Estimates for ideal, clean interfaces

formula, theory, work of separation [J m-2]
I-4 Cu2ZnSnS4(001) on I-42m Cu2CdSnS4(001), surrogate r2SCAN+rVV10, 0.95